Surrogate-model predictions

| crystal | theory | remark | work of separation [J/m²] |
|---|---|---|---|
| P4/mmm NbIr(101) on Fd-3m YNi2(111) | surrogate r2SCAN+rVV10 | - | 3.65 |
| Pnma GeS(001) with a Pm3̄n Nb₃Ge(110) overlayer | surrogate r2SCAN+rVV10 | this method failed a lab check: work of separation | 3.63 |
| Pm-3m ScRh3(100) on Fm-3m LaP(100) | surrogate r2SCAN+rVV10 | this method failed a lab check: work of separation | 3.02 |
| Fm3̄m PrN(100) with a Fm3̄m ThGe(100) overlayer | surrogate r2SCAN+rVV10 | this method failed a lab check: work of separation | 1.25 |